These notes report only estimates from a machine-learned model of what the named methods would give, not calculations or measurements. Some random noise has been added.

The value we adopt for the estimated HSE06 capture energy (drop in energy on adding one neutral interstitial to the neutral cluster) of the complex formed when interstitial Zr joins the Al3V complex in Ge (Fd-3m) is about 1.71 eV.
The short answer is that the estimated HSE06 complex binding energy (sum of the two neutral formation energies minus that of the neutral pair) for interstitial Pt directly beside Sn at a site normally held by Si in silicon is about 0.2 eV.
With the estimated HSE06 functional, the neutral-pair binding energy (positive when the pair is more stable than its separate neutral parts) for the N_i defect in the first coordination shell of H at an interstitial site in SiGe, ordered as zinc blende (the real alloy is random) works out to about 2.8 eV.
In the case of the nearest-neighbour pair of Ag occupying one Ge site and substitutional Pd on the Si site in SiGe, ordered as zinc blende (the real alloy is random), the binding energy (neutral pair relative to its separate neutral parts, positive if bound) from estimated HSE06 is 0.9 eV.
In estimated HSE06, the defect-pair binding energy associated with the nearest-neighbour pair of an extra Cl atom between lattice sites and the Al-on-Ge substitution in Ge (remark: all defects neutral) is 0.7 eV.
For the W_i defect immediately neighbouring the H_i defect in Ge, the pair binding energy (energy of the isolated neutral defects minus that of the neutral pair) expected from estimated HSE06 is 1.83 eV.
